Predictions of a model fitted to DFT for real and hypothetical materials (not first-principles results).

Zn4V2O9 (P21, #4), vanadium antisite on the zinc site by ML-r2SCAN with HSE06 band edges (remark: further charges may be stable) -> E(+/0) - E_VBM 3.09 eV
SrSn2Se3 (P-4), As on Se's site by ML-DD-RSH-CAM (remark: further charges may be stable) -> E(+/0) - E_VBM 0.06 eV
Sr3W2O9 (C2/c, #15), Ho_{Sr} center by ML-r2SCAN with HSE06 band edges (remark: further charges may be stable; 4f levels left out) -> E(+/0) - E_VBM 3.73 eV
V2O3(SeO4)2 (C2/c), interstitial V by ML-r2SCAN with HSE06 band edges (remark: further charges may be stable) -> E(+/0) - E_VBM 2.57 eV
Cd4Te3S (Pmm2, #25), Sc_{Cd} center by ML-HSE06 hybrid DFT (remark: further charges may be stable) -> E(+/0) - E_VBM 1.34 eV
In3Ga4O9(AsO4) (R-3, #148), F_{O} center by ML-DD-RSH-CAM (remark: further charges may be stable) -> E(+/0) - E_VBM 4.69 eV
SrGe2P2 (P42mc, #105), V_{P} center by ML-DD-RSH-CAM (remark: further charges may be stable) -> E(+/0) - E_VBM 0.57 eV
magnesium cyanamide (R-3m, #166), Fe_{Mg} center by ML-r2SCAN with HSE06 band edges (remark: further charges may be stable) -> E(+/0) - E_VBM 1.30 eV
PbTaSbO6 (P312, #149), F_{O} center by ML-r2SCAN with HSE06 band edges (remark: further charges may be stable) -> E(+/0) - E_VBM 2.68 eV
trigonal potassium fluorogermanate, S_{F} center by ML-HSE06 hybrid DFT (remark: further charges may be stable) -> E(+/0) - E_VBM 3.63 eV
BaMo4O8(PO4)2 (I-42m, #121), Cl_{O} center by ML-HSE06 hybrid DFT (remark: further charges may be stable) -> E(+/0) - E_VBM 1.06 eV
Ta6O13(SeO3)2 (P63/m, #176), Ta_{Se} center by ML-r2SCAN+rVV10 with HSE06 band edges (remark: further charges may be stable) -> E(+/0) - E_VBM 4.03 eV